Within ML-r2SCAN, Hf10Ta2Cu3Ru9 (Immm) is found to have an intraband plasma frequency of 3.2 eV.
Within ML-r²SCAN+rVV10 with HSE06 band edges, the GaP(100)/Na₅NpO₆(010) heterointerface is found to have a ΔEv (GaP relative to Na₅NpO₆) of 2.0 eV.
Within ML-r²SCAN+rVV10, Ba₂TaSb₃ (No. 69) is found to have an intraband plasma frequency of 2.2 eV.
Within an ML model of the study of adsorption in HSE06+D4 (starting from r²SCAN's structures), the (0001) Ba₃Nb₂O₈ surface (No. 166) is found to have an energy of adsorption of hydrogen from D4-corrected HSE06 of 1.4 eV.
the (1 0 -1) Na₃Ba₂NbN₄ surface (No. 15) (from the bulk band edges) was studied in ML-HSE06, where its E_vac − E_VBM equals 2.3 eV.
Within an ML model of a dielectric-dependent hybrid+SOC, the BaZr₀.₅Sn₀.₅O₃/BaSnO₃ heterojunction, pseudomorphic on Ba₀.₅Sr₀.₅Hf₀.₅Sn₀.₅O₃(001) (remark: this method failed a lab check) is found to have a ΔEv (BaZr₀.₅Sn₀.₅O₃ relative to BaSnO₃) of 0.0 eV.
Within ML-r²SCAN+rVV10, amorphous Si61Mg31Al8 oxide (remark: a learned potential made the glass) is found to have an E-modulus of 85 GPa.
C17H16ClN2O2V (P-1) was studied in ML-HSE06, where its predicted E_gap equals 3.2 eV.
melt-quenched amorphous germanium-silicon-selenium (48 at.% Ge, 20 at.% Si and 32 at.% Se) was studied in ML-r²SCAN with HSE06's shift (remark: a learned potential made the glass; this method failed a lab check), where its predicted Tauc gap equals 0.8 eV.
CuAl on a GaN(0001) substrate was studied in ML-r2SCAN, where its areal energy density of the interface equals 0.2 J/m^2.
The (101) surface of CuMnS2 (C2/m) was studied in ML-LDA, where its E_surf equals 0.6 J/m^2.
amorphous SiO2/HfO2 with an oxide layer of 75% Ho and 25% P was studied in ML-r2SCAN (remark: a learned potential made the glass; this method failed a lab check; the HfO2 is largely crystalline), where its shift in threshold voltage equals -0.32 V.